Si1−xGex (x = 0.21875)/Si0.6875Ge0.1875Sn0.125 interface, coherently strained to (001)-oriented Si by ML-HSE06+SOC (remark: this method failed a lab check) → conduction band offset of Si0.6875Ge0.1875Sn0.125 with respect to Si0.78125Ge0.21875 -0.04 eV
TiS2 contact to ML PtTe2 by ML-r²SCAN+rVV10 with HSE06 band edges (remark: this method failed a lab check) → electron barrier height 1.03 eV
(101)-oriented Ge2MoO5 surface (No. 14) by an ML model of the study of adsorption in HSE06 (starting from r²SCAN's structures) → HSE06 adsorption energy of CO -0.16 eV
amorphous SiO2/HfO2 with an oxide layer of 75% Ti and 25% Zr by ML-r2SCAN (remark: a learned potential made the glass; this method failed a lab check; the HfO2 is largely crystalline) → ΔVt -0.066 V
P-4m2 InGaAs2(100) [zincblende (110)] on P6/mmm TaB2(10-11) by ML-r²SCAN+rVV10 (remark: this method failed a lab check) → ideal work of separation 1.30 J/m²
NaErS2(10-14)/trigonal GeO2(10-10) stack by ML-r²SCAN+rVV10 with HSE06 band edges (remark: 4f levels left out) → valence band offset of NaErS2 with respect to GeO2 2.32 eV
non-crystalline 40.8Ga2O3-26.8ZnO-23.9GeO2-8.5MgO (mol%) by ML-r²SCAN+rVV10 (remark: a learned potential made the glass) → formation energy per atom -1.93 eV per atom
a-Fe81B13Cu6 by ML-r2SCAN (remark: a learned potential made the glass; the modulus is about 15% above a fully relaxed glass's) → E 154 GPa
(110)-oriented AlKSe2 surface (No. 140) by ML-r2SCAN → valence band maximum below the vacuum level 3.58 eV
Al3Sc(111) coating on scheelite-structured PbWO4(101) by ML-r²SCAN+rVV10 (remark: this method failed a lab check) → ideal work of separation 0.70 J/m²
amorphous Hf40In25Ge20Se15 oxide by ML-r²SCAN+rVV10 (remark: a learned potential made the glass) → E 99 GPa
AsCsO3 (No. 64) by ML-r2SCAN → mh* 9.4 mₑ